Estimates, from a fitted model

For each compound: ML-estimated lattice thermal conductivity [W/(m K)]; ML-estimated Debye temperature Θ_D [K]; ML-estimated atomic volume Ω [Å^3]; ML-estimated polycrystalline shear modulus [GPa]
Cu0.0095Ag0.0005Bi2Te2Se = 0.91 163 32 18.8
ZnNa2SiTe4 = 0.60 165 29 10.2
RuGe0.22Sb2As0.78 = 2.12 291 21 59
Sr5Ga2Sb6 = 0.96 217 32 22.8
RhAsO4 = 28.2 454 11.1 65
Mg0.13ScAg0.87Se2 = 0.80 224 22 24.8
TaMnSn = 4.93 297 17.8 64
SnGaSe3 = 1.61 187 26 15.8
YbCe2Sb2 = 2.47 190 31 28.1
YbMg2Se2 (space group P-3m1) = 3.51 273 23 30.7
CoSi0.9Ge0.1 = 6.8 587 11.3 108
Bi2CaZn = 1.32 170 28 21.2
CoSi0.95Ge0.05 (space group P213, no. 198) = 8.2 613 11.1 108
Y2S2.88Se0.12 = 2.62 325 23 32.8
Te3Zn4GeSe4Ag2 = 1.17 212 26 20.3
Ba0.96Mn0.2Fe3.8Sb11.94 = 1.75 284 23 52
TlCuPO3 = 1.34 239 15.3 18.3
Sm4Ga3Ge2 = 3.53 307 23 48.5
MnAsSe2 = 1.99 194 23 16.7
ErKSi = 2.14 240 29 20.6
Nb0.765Sc0.085CoSb (space group F-43m, no. 216) = 3.54 366 17.6 73
ZnAgSb = 1.01 190 21 19.2
As2Mg2Sr = 5.8 346 25 38.0
Cd2HfP2 = 2.82 263 21 41.4
CdAg2GeTe4 = 0.66 162 31 14.1
MnCuAg2 = 2.81 247 15.6 35.2
LaSbSe = 2.81 246 28 34.5
CeIn4.6Sn0.4Rh = 2.18 221 23 39.0
Sb6NiOs = 2.62 242 24 48.5
Sr0.94Fe4Sb11.48Bi0.6 = 1.49 281 23 50.1
Ag2SnHgTe4 = 0.51 148 32 13.5
Cs3Ba3TbSb4 = 0.491 124 45 9.2